Ba-doped Cu at 700 K was studied in ML-r²SCAN, where its Gibbs energy of GB segregation equals -2.29 eV.